{"formula": "In0.8125Ga0.1875As0.9375Sb0.0625/HgCdS (Hg fraction 0.0625) interface, coherently strained to (001)-oriented InP", "xc": "ML-HSE06 + SOC", "remark": "this method failed a lab check", "valence band offset (In0.8125Ga0.1875As0.9375Sb0.0625 relative to Hg0.0625Cd0.9375S) [eV]": 1.4}
{"formula": "AlGaN (Al fraction 0.5)/InGaN (In fraction 0.3125) interface, coherently strained to (0001)-oriented In0.25Ga0.75N", "xc": "ML-HSE06 + SOC", "remark": "this method failed a lab check", "valence band offset (Al0.5Ga0.5N relative to In0.3125Ga0.6875N) [eV]": -0.4}
{"formula": "In0.3125Al0.625Ga0.0625Sb/AlP interface, coherently strained to (001)-oriented GaAs", "xc": "ML-HSE06 + SOC", "remark": "this method failed a lab check", "valence band offset (In0.3125Al0.625Ga0.0625Sb relative to AlP) [eV]": 1.8}
{"formula": "In0.1875Ga0.8125As/Si0.0625Ge0.9375 on Ge(110)", "xc": "ML-HSE06 + SOC", "remark": "this method failed a lab check", "valence band offset (In0.1875Ga0.8125As relative to Si0.0625Ge0.9375) [eV]": -0.4}
{"formula": "In0.25Al0.75As0.375P0.625/AlAsP (P fraction 0.125) interface, coherently strained to (001)-oriented In0.5625Al0.4375P", "xc": "ML-HSE06 + SOC", "remark": "this method failed a lab check", "valence band offset (In0.25Al0.75As0.375P0.625 relative to AlAs0.875P0.125) [eV]": -0.1}
{"formula": "SiGe (Ge fraction 0.78125)/SiGe (Ge fraction 0.4375) interface, coherently strained to (110)-oriented GaAs", "xc": "ML-HSE06 + SOC", "remark": "this method failed a lab check", "valence band offset (Si0.21875Ge0.78125 relative to Si0.5625Ge0.4375) [eV]": 0.2}
{"formula": "AlGaN (Al fraction 0.625)/InAlN (In fraction 0.125) interface, coherently strained to (0001)-oriented Al0.3125Ga0.6875N", "xc": "ML-HSE06 + SOC", "remark": "this method failed a lab check", "valence band offset (Al0.625Ga0.375N relative to In0.125Al0.875N) [eV]": 0.0}
{"formula": "In0.1875Al0.75Ga0.0625As0.1875P0.8125/AlP interface, coherently strained to (001)-oriented GaAs", "xc": "ML-HSE06 + SOC", "remark": "this method failed a lab check", "valence band offset (In0.1875Al0.75Ga0.0625As0.1875P0.8125 relative to AlP) [eV]": 0.2}
{"formula": "InAs0.5P0.5/In0.4375Ga0.5625As0.25P0.75 on Al0.5625Ga0.4375Sb(001)", "xc": "ML-HSE06 + SOC", "remark": "this method failed a lab check", "valence band offset (InAs0.5P0.5 relative to In0.4375Ga0.5625As0.25P0.75) [eV]": -0.2}
{"formula": "GaAs0.5625P0.4375/In0.9375Ga0.0625P on Ge(110)", "xc": "ML-HSE06 + SOC", "remark": "this method failed a lab check", "valence band offset (GaAs0.5625P0.4375 relative to In0.9375Ga0.0625P) [eV]": 0.1}
{"formula": "In0.8125Ga0.1875As0.0625P0.9375/In0.375Al0.625As on InP(001)", "xc": "ML-HSE06 + SOC", "remark": "this method failed a lab check", "valence band offset (In0.8125Ga0.1875As0.0625P0.9375 relative to In0.375Al0.625As) [eV]": -0.1}
{"formula": "HgZnSe (Hg fraction 0.125)/GaAsP (P fraction 0.125) interface, coherently strained to (001)-oriented GaAs", "xc": "ML-HSE06 + SOC", "remark": "this method failed a lab check", "valence band offset (Hg0.125Zn0.875Se relative to GaAs0.875P0.125) [eV]": -0.6}
{"formula": "InGaAs (In fraction 0.5)/ZnMgSe (Zn fraction 0.9375) interface, coherently strained to (001)-oriented AlAs0.9375Sb0.0625", "xc": "ML-HSE06 + SOC", "remark": "this method failed a lab check", "valence band offset (In0.5Ga0.5As relative to Zn0.9375Mg0.0625Se) [eV]": 1.1}
{"formula": "GaSb/AlPSb (Sb fraction 0.4375) interface, coherently strained to (001)-oriented AlP0.0625Sb0.9375", "xc": "ML-HSE06 + SOC", "remark": "this method failed a lab check", "valence band offset (GaSb relative to AlP0.5625Sb0.4375) [eV]": 0.6}
{"formula": "In0.625Ga0.375P/Al0.0625Ga0.9375As0.5625Sb0.4375 on InP(001)", "xc": "ML-HSE06 + SOC", "remark": "this method failed a lab check", "valence band offset (In0.625Ga0.375P relative to Al0.0625Ga0.9375As0.5625Sb0.4375) [eV]": -0.6}
{"formula": "AlAs/AlAsP (P fraction 0.0625) interface, coherently strained to (110)-oriented Al0.75Ga0.25As", "xc": "ML-HSE06 + SOC", "remark": "this method failed a lab check", "valence band offset (AlAs relative to AlAs0.9375P0.0625) [eV]": 0.0}
{"formula": "In0.25Ga0.75As0.75Sb0.25/In0.125Al0.875As on InP(001)", "xc": "ML-HSE06 + SOC", "remark": "this method failed a lab check", "valence band offset (In0.25Ga0.75As0.75Sb0.25 relative to In0.125Al0.875As) [eV]": 0.6}
{"formula": "GaAsP (P fraction 0.0625)/GaAs interface, coherently strained to (001)-oriented CdS0.375Se0.625", "xc": "ML-HSE06 + SOC", "remark": "this method failed a lab check", "valence band offset (GaAs0.9375P0.0625 relative to GaAs) [eV]": 0.0}
{"formula": "Al0.125Ga0.875As0.625Sb0.375/InAlP (In fraction 0.9375) interface, coherently strained to (001)-oriented InP", "xc": "ML-HSE06 + SOC", "remark": "this method failed a lab check", "valence band offset (Al0.125Ga0.875As0.625Sb0.375 relative to In0.9375Al0.0625P) [eV]": 0.8}
{"formula": "InGaAs (In fraction 0.375)/Hg0.3125Zn0.5Mg0.1875S0.5625Te0.4375 interface, coherently strained to (001)-oriented In0.625Al0.375As", "xc": "ML-HSE06 + SOC", "remark": "this method failed a lab check", "valence band offset (In0.375Ga0.625As relative to Hg0.3125Zn0.5Mg0.1875S0.5625Te0.4375) [eV]": 0.5}
{"formula": "ZnCdSe (Zn fraction 0.4375)/HgMgSe (Hg fraction 0.375) interface, coherently strained to (001)-oriented Zn0.5Cd0.5Se", "xc": "ML-HSE06 + SOC", "remark": "this method failed a lab check", "valence band offset (Zn0.4375Cd0.5625Se relative to Hg0.375Mg0.625Se) [eV]": 0.1}
{"formula": "AlGaN (Al fraction 0.6875)/Mg0.125Cd0.0625Zn0.8125O interface, coherently strained to (0001)-oriented In0.1875Al0.8125N", "xc": "ML-HSE06 + SOC", "remark": "this method failed a lab check", "valence band offset (Al0.6875Ga0.3125N relative to Mg0.125Cd0.0625Zn0.8125O) [eV]": -0.4}
{"formula": "InAlAs (In fraction 0.1875)/In0.6875Ga0.3125As0.1875P0.8125 interface, coherently strained to (110)-oriented Al0.8125Ga0.1875As", "xc": "ML-HSE06 + SOC", "remark": "this method failed a lab check", "valence band offset (In0.1875Al0.8125As relative to In0.6875Ga0.3125As0.1875P0.8125) [eV]": -0.1}
{"formula": "HgCdS (Hg fraction 0.375)/In0.25Al0.75As0.3125Sb0.6875 interface, coherently strained to (001)-oriented GaSb", "xc": "ML-HSE06 + SOC", "remark": "this method failed a lab check", "valence band offset (Hg0.375Cd0.625S relative to In0.25Al0.75As0.3125Sb0.6875) [eV]": -1.0}